Estimates, from a fitted model

Columns: ML-estimated melting point [K]; ML-estimated volume per atom [Å³]
In9Ho11Si4: 1598 24.3
Hf23Ba6: 1780 27.4
EuRb3Br6 (Fm-3m, no. 225): 940 40.4
Cr2Eu2O5: 2126 12.22
SnTe3Pd4: 1106 20.8
CuCr8 (I4/mmm, no. 139): 1710 12.26
As2Ir2O7: 1273 12.22
Mg2Zr: 1223 22.5
AlNb2Mn3 (P6_3/mmc, no. 194): 1707 14.14
Pd(ReO4)2: 815 16.04
BaSi3O7: 1666 13.20
Nb5Tl (Pmc2_1, no. 26): 1818 18.51
MgO3: 1068 10.40
Ca3SbI3: 1386 36.8
YP2: 1713 20.0
Sn2H18C6Se: 353 11.12